ML-r2SCAN gives rhombohedral Mg6Zn7 [R-3m] an average interband dielectric loss factor ε″ over the 800–2500 nm band of 83.2.

ML-r2SCAN shifted to the HSE06 gap predicts that orthorhombic LiNiN [Pnma] has a refractive index at 589 nm of 4.01.

ML-r2SCAN shifted to the HSE06 gap predicts that tetragonal Mg8Zr3GeO16 [I41/amd] has a η_max of an ideal 0.5 μm thick solar cell (direct transitions only) of 0.1 %.

ML-r2SCAN predicts that monoclinic Sc6Nb5Se [C2/m] has a lowest-energy plasmon of 15.6 eV.

ML-r2SCAN predicts that orthorhombic YbRhGe [Pnma] has a Poisson's ratio ν of 0.307.

ML-r2SCAN gives cubic MoNi4Pd [F-43m] a fractional change in magnetic moment per fractional change in volume of 5.49.

ML-r2SCAN gives monoclinic ZrCu9Si3 [C2/m] a highest plasma frequency ω_p in any direction of 4.63 eV.

ML-r2SCAN+rVV10 with HSE06 band edges predicts that P63/mmc Zn(0001) on F-43m GaSb(110) (remark: this method failed a lab check) has a p-type Schottky barrier of 0.11 eV.

ML-r2SCAN gives orthorhombic La2MgSi3 [Fmmm] a lowest-energy plasmon of 13.6 eV.

ML-r2SCAN gives tetragonal Mn3Fe3Pt2Ni4 [P-42m] a largest local moment of 3.73 μB.

ML-r2SCAN predicts that tetragonal Rh14GaSn [P4/mmm] has a lowest plasma frequency ω_p of 4.06 eV.

ML-r2SCAN predicts that Ti7V2Pt3N7 [Cmcm] has a μ_0M_s of 0.007 T.

ML-r2SCAN predicts that a neutral Ni vacancy in Ni20GaB14 [Fm-3m] (Ni-rich) has an unrelaxed E_form of 1.41 eV.

ML-r2SCAN+U and HSE06 predicts that tetragonal SiWO4 [I41md] has an unsigned hydrostatic piezo coefficient d_h of 0.44 pC/N.

ML-HSE06 gives the (001) surface plane of monoclinic Ni2ZnF6 [P21/c] (from the bulk band edges) a CBM depth below vacuum of 2.73 eV.

ML-r2SCAN+U predicts that orthorhombic Sr4BiTaO8 [Cmmm] has a lattice vibrational free energy at 298 K of 5 meV per atom.